The (11$\bar{1}$) face of Ac$_{2}$Hg$_{3}$O$_{6}$ (#12) (from the bulk band edges) was studied in ML-r2SCAN, where its ionization potential (IP) equals 5.54 eV.

Within ML-r2SCAN+rVV10, the (001) face of Bi$_{2}$O$_{3}$ (#11) (from the bulk band edges) is found to have an ionization potential (IP) of 5.37 eV.

The (01$\bar{1}$) face of Ho$_{2}$Cu(MnO$_{4}$)$_{2}$(TeO$_{3}$)$_{2}$ (#2) (from the bulk band edges) was studied in ML-r2SCAN (remark: 4f levels left out), where its ionization potential (IP) equals 6.62 eV.

The (010) surface of BaFe(AsO4)F2 (P21/c) (from the bulk band edges) was studied in ML-r2SCAN+U, where its ionization potential (IP) equals 6.59 eV.

Within ML-r2SCAN+rVV10, the (110) face of K$_{3}$NbTe$_{4}$ (#217) (from the bulk band edges) is found to have an ionization potential (IP) of 3.96 eV.

Within ML-HSE06, the (110) face of C$_{16}$H$_{15}$NO$_{2}$ (#1) (from the bulk band edges) is found to have an ionization potential (IP) of 5.91 eV.

The (001) face of BaMnNb$_{2}$O$_{7}$ (#14) (from the bulk band edges) was studied in ML-HSE06, where its ionization potential (IP) equals 5.91 eV.

The (110) face of As$_{3}$Se$_{4}$I (#13) (from the bulk band edges) was studied in ML-HSE06, where its ionization potential (IP) equals 5.80 eV.

Within ML-HSE06, the (100) face of Be(N$_{3}$)$_{2}$ (#5) (from the bulk band edges) is found to have an ionization potential (IP) of 8.12 eV.

Within ML-r2SCAN+U, the (0001) face of BaCaFe$_{4}$O$_{8}$ (#162) (from the bulk band edges) is found to have an ionization potential (IP) of 4.43 eV.

Within ML-r2SCAN, the (101) face of NdMnPO (#129) (from the bulk band edges) (remark: 4f levels left out) is found to have an ionization potential (IP) of 4.19 eV.

The (31$\bar{1}$) face of SrCaN$_{2}$ (#12) (from the bulk band edges) was studied in ML-HSE06, where its ionization potential (IP) equals 2.93 eV.